Machine-learning estimates for materials that may not exist (not simulated directly)

ML-r2SCAN+rVV10 run on non-crystalline Ge24.1W5.7Ga1.9O68.3 (remark: a learned potential made the glass) finished: density = 4.12 g/cc
ML-r2SCAN+rVV10 run on amorphous La34Ti31B25Ca10 oxide (remark: a learned potential made the glass) finished: density = 4.55 g/cc
ML-r2SCAN+rVV10 run on non-crystalline P17.9Al11.9Ga2Zn1.3O66.9 (remark: a learned potential made the glass) finished: density = 2.67 g/cc
ML-r2SCAN+rVV10 run on non-crystalline W22.3Bi4.3O73.4 (remark: a learned potential made the glass) finished: density = 5.90 g/cc
ML-r2SCAN+rVV10 run on non-crystalline BaSiSe (atomic ratio Ba:Si:Se = 44:44:12) (remark: a learned potential made the glass) finished: density = 4.41 g/cc
ML-r2SCAN meta-GGA run on a-WCoZrHf (atomic ratio W:Co:Zr:Hf = 43:26:17:14) (remark: a learned potential made the glass) finished: density = 13.60 g/cc
ML-r2SCAN meta-GGA run on a-CoFeMoB (atomic ratio Co:Fe:Mo:B = 57:31:7:5) (remark: a learned potential made the glass) finished: density = 8.52 g/cc
ML-r2SCAN+rVV10 run on non-crystalline Ta14.9Al13.6Zr4.6O66.9 (remark: a learned potential made the glass) finished: density = 6.04 g/cc
ML-r2SCAN+rVV10 run on non-crystalline La31.2Al8.8O60 (remark: a learned potential made the glass) finished: density = 5.75 g/cc
ML-r2SCAN+rVV10 run on non-crystalline Ga21.3Zn12.3Ge7.4O59 (remark: a learned potential made the glass) finished: density = 5.11 g/cc
ML-r2SCAN+rVV10 run on non-crystalline WGeSeS (atomic ratio W:Ge:Se:S = 16:8:54:22) (remark: a learned potential made the glass) finished: density = 4.65 g/cc
ML-r2SCAN+rVV10 run on non-crystalline Ta19.8Zr10.2O70 (remark: a learned potential made the glass) finished: density = 7.04 g/cc
ML-r2SCAN+rVV10 run on non-crystalline Sn18.2Zn12.1Mg4.5W3O62.1 (remark: a learned potential made the glass) finished: density = 6.17 g/cc
ML-r2SCAN+rVV10 run on non-crystalline GaAsTe (atomic ratio Ga:As:Te = 35:5:60) (remark: a learned potential made the glass) finished: density = 5.35 g/cc
ML-r2SCAN+rVV10 run on non-crystalline Ta13.6Nb12.2Hf3.2O71 (remark: a learned potential made the glass) finished: density = 6.15 g/cc
ML-r2SCAN+rVV10 run on non-crystalline CoBTe (atomic ratio Co:B:Te = 9:12:79) (remark: a learned potential made the glass) finished: density = 5.44 g/cc